Machine-learning estimates for materials that may not exist (not simulated directly)

When the iridium indium boride Ir3In3B (space group P-62m) is calculated with ML-r2SCAN, the room-temperature resistivity is 17 μΩ·cm.

We ran ML-r2SCAN on the Tm-Au-Sn compound Tm2Au2Sn (space group P42/mnm) and found that its room-temperature resistivity is 38 μΩ·cm.